Surrogate-model predictions

estimated r2SCAN+rVV10 predicts that a ScPt (110)/Mo2C (010) junction has a W_sep of 3.4 J/m^2.

estimated r2SCAN+rVV10 gives P4/nmm TaMoN(001) on I-4 Ni3P(110) a W_sep of 2.2 J/m^2.

estimated r2SCAN+rVV10 predicts that a Mo5Ge3 (101)/GaSb (110) junction (remark: this method failed a lab check: work of separation) has a W_sep of 1.9 J/m^2.

estimated r2SCAN+rVV10 gives a TbAs (100)/CaMg2Bi2 (0001) junction (remark: this method failed a lab check: work of separation) a W_sep of 0.9 J/m^2.

estimated r2SCAN+rVV10 predicts that P213 RhSi(110) on C2/m CuAl(001) has a W_sep of 2.6 J/m^2.

estimated r2SCAN+rVV10 gives a ScPt (110)/CaCN2 (01-12) junction (remark: this method failed a lab check: work of separation) a W_sep of 1.1 J/m^2.

estimated r2SCAN+rVV10 predicts that an YAg (100)/Ca2Ta2O7 (100) junction (remark: this method failed a lab check: work of separation) has a W_sep of 2.1 J/m^2.

estimated r2SCAN+rVV10 gives Ca(111) on GaN(10−10) (wurtzite structure) (remark: this method failed its lab check) a W_sep of 2 J/m^2.

estimated r2SCAN+rVV10 gives a Ti2AlC (0001)/W5Si3 (101) junction a W_sep of 4.5 J/m^2.

estimated r2SCAN+rVV10 predicts that a Mo3Ga (100)/BeSe (100) junction (remark: this method failed a lab check: work of separation) has a W_sep of 2.3 J/m^2.

estimated r2SCAN+rVV10 predicts that a NbSe3 (10-1)/YAg (110) junction has a W_sep of 2.1 J/m^2.

estimated r2SCAN+rVV10 gives Im-3m Fe(110) on I4/m Ga2Te5(100) (remark: this method failed a lab check: work of separation) a W_sep of 1.7 J/m^2.

estimated r2SCAN+rVV10 predicts that Fm-3m Al(111) on P2/c InNbO4(110) (remark: this method failed a lab check: work of separation) has a W_sep of 1.5 J/m^2.

estimated r2SCAN+rVV10 predicts that an AlAs (100)/AgBr (100) junction has a W_sep of 1.1 J/m^2.

estimated r2SCAN+rVV10 predicts that a Pd2B (110)/ZrGe (001) junction has a W_sep of 2.9 J/m^2.

estimated r2SCAN+rVV10 gives a Cu (001)/IrO2 (100) (rutile type) stack (remark: this method has passed no lab check, and failed one on pairs that react) a W_sep of 2.6 J/m^2.

estimated r2SCAN+rVV10 predicts that a ThIr5 (0001)/PtIn2 (111) junction has a W_sep of 3.1 J/m^2.

estimated r2SCAN+rVV10 gives a Dy (0001)/La2BiO2 (101) junction a W_sep of 2.1 J/m^2.

estimated r2SCAN+rVV10 predicts that C2/c ZnSiO3(100) on I41/amd TaBO4(110) has a W_sep of 1.2 J/m^2.

estimated r2SCAN+rVV10 predicts that a NiSb (10-11)/hexagonal ZnS (10-10) junction (remark: this method failed a lab check: work of separation) has a W_sep of 1.4 J/m^2.

estimated r2SCAN+rVV10 gives Fm-3m Pd(110) on Fm-3m Al(110) a W_sep of 5.8 J/m^2.

estimated r2SCAN+rVV10 predicts that a MgO2H2 (0001)/AgScO2 (0001) junction has a W_sep of 0.8 J/m^2.

estimated r2SCAN+rVV10 gives P42/mnm RuO2(100) on P-3m1 SrMg2As2(0001) (remark: this method failed a lab check: work of separation) a W_sep of 1.4 J/m^2.

estimated r2SCAN+rVV10 predicts that a Rh (100)/Rb3AuO (110) junction (remark: this method failed a lab check: work of separation) has a W_sep of 0.6 J/m^2.